Q: What does ML-r2SCAN+rVV10 give for amorphous Si54Hf36Zr10 oxide (remark: a learned potential made the glass)?
A: The formation energy per atom is -3.26 eV per atom.